Formula  Symmetry  Functional  Enthalpy of formation [eV/atom]
ZnMgSnSiN₄  Pmc2₁, #26  ML-HSE  -0.6
Ba₂NiZn  Amm2, #38  ML-r²SCAN  0.0
AlCr3GeRh13  P4/n  ML-r²SCAN  -0.3
Pt₃AgB  C2/m, #12  ML-r²SCAN  -0.2